Machine-learning estimates, not calculations

* In4Te3(010) covered by CaTe(100): surrogate r²SCAN+rVV10 interface separation energy 0.31 J/m^2
* TaN(10-10) (P-6m2) covered by Pa(110): surrogate r²SCAN+rVV10 interface separation energy 4.07 J/m^2